Formula, Space group, System, Method, Remark, Result
B2O5Ti, "P2_1/c, monoclinic", -, ML-r2SCAN meta-GGA, -, predicted gap slope with log volume -2.38 eV
Ag3Cu14Hg2K2, "Fmm2, orthorhombic", -, ML-r2SCAN meta-GGA, -, cohesive energy with spin-orbit coupling 3.02 eV/atom
BaF11Sn2, "Cmmm, orthorhombic", -, ML-r2SCAN meta-GGA, -, ionic permittivity 4.7
AgCr3S5, C2/m, at 300 K, ML-r2SCAN meta-GGA, -, median lifetime (heat carriers) 3.43 ps
AuCaSr3, "Cm, monoclinic", -, ML-r2SCAN meta-GGA, -, predicted band gap with spin-orbit coupling 0.01 eV
Y2Ni3PtGa4, P-4m2, -, ML-r2SCAN meta-GGA, -, interband ε2 (5 eV) 7.03
C11H10SiNO2, P21, -, ML-r2SCAN+rVV10 shifted to the HSE06 gap, -, predicted onset above band gap 0.038 eV
CrO3Te, "P2_1/c, monoclinic", at 300 kelvin, ML-r2SCAN+U, -, tunnelling percent of conductivity 8.1
Zr24.9Al10.2O65 glass, -, -, ML-r2SCAN+rVV10, a learned potential made the glass, mean coordination of the cations 6.01
Cl7Hg6I5, "Amm2, orthorhombic", -, ML-r2SCAN+rVV10 shifted to the HSE06 gap, -, onset of direct absorption at 1 per μm 3.12 eV
O4Sr3Zn, "Cmmm, orthorhombic", -, ML-r2SCAN + spin-orbit coupling, -, r2SCAN gap with the coupling 2.54 eV
Br5Eu2Lu, "I4mm, tetragonal", -, ML-r2SCAN+rVV10 shifted to the HSE06 gap, -, efficiency of an ideal solar cell 0.5 μm thick by direct absorption 7.3 %